{"formula": "H8Si9C4O15F6", "sg": "P1", "xc": "ML-r2SCAN", "conduction-band effective mass [m_0]": 3.3}
{"formula": "RbMg3AgSnSe6", "sg": "Cmme", "xc": "ML-r2SCAN+rVV10", "conduction-band effective mass [m_0]": 0.33}
{"formula": "Ru2OAt8", "sg": "C2/m", "xc": "ML-r2SCAN+rVV10", "conduction-band effective mass [m_0]": 1.11}
{"formula": "Ca3MgGa4Se2S8", "sg": "P21/c", "xc": "ML-r2SCAN", "conduction-band effective mass [m_0]": 0.39}